InxGa1−xAs (x = 0.375)/ZnSe on a (001) InP substrate / ML-HSE06 with spin–orbit coupling (remark: this method failed a lab check) / ΔEc (ZnSe relative to In0.375Ga0.625As): 0.57 eV